Estimates, from a fitted model

The ML-estimated T_m shown by O3Sn (P63/mmc) is 1100 K.